Surrogate-model predictions (not simulated directly)

non-crystalline Ge–As–Te–S (32 at.% Ge, 40 at.% As, 20 at.% Te and 8 at.% S) by ML-r2SCAN meta-GGA (remark: a learned potential made the glass) -> static dielectric constant 20.7
amorphous Ta50Ba31N19 oxide by ML-r2SCAN meta-GGA (remark: a learned potential made the glass) -> static dielectric constant 14.7
non-crystalline Ge–As–Se (17 at.% Ge, 23 at.% As and 60 at.% Se) by ML-r2SCAN meta-GGA (remark: a learned potential made the glass) -> static dielectric constant 9.4
non-crystalline Mg0.36Nb0.35In0.29Ox by ML-r2SCAN meta-GGA (remark: a learned potential made the glass) -> static dielectric constant 17.6
amorphous Fe49Nb38La9Ti4 oxide by ML-r2SCAN meta-GGA (remark: a learned potential made the glass) -> static dielectric constant 20.8
amorphous La62Hf38 oxide by ML-r2SCAN meta-GGA (remark: a learned potential made the glass) -> static dielectric constant 23.4
non-crystalline B0.58Si0.42Ox by ML-r2SCAN meta-GGA (remark: a learned potential made the glass) -> static dielectric constant 3.64
non-crystalline Sn0.38Ge0.36W0.18Al0.08Ox by ML-r2SCAN meta-GGA (remark: a learned potential made the glass) -> static dielectric constant 10.1
non-crystalline Ta0.74Al0.19Ga0.07Ox by ML-r2SCAN meta-GGA (remark: a learned potential made the glass) -> static dielectric constant 14.9
amorphous W63Ge37 oxide by ML-r2SCAN meta-GGA (remark: a learned potential made the glass) -> static dielectric constant 8.4
non-crystalline Ge–Te–Se (55 at.% Ge, 23 at.% Te and 22 at.% Se) by ML-r2SCAN meta-GGA (remark: a learned potential made the glass) -> static dielectric constant 26.3
non-crystalline Si-Zr-La-Sr-O-N (cation ratio Si:Zr:La:Sr = 48:27:16:9, N/(N+O) = 0.42) by ML-r2SCAN meta-GGA (remark: a learned potential made the glass) -> static dielectric constant 15.6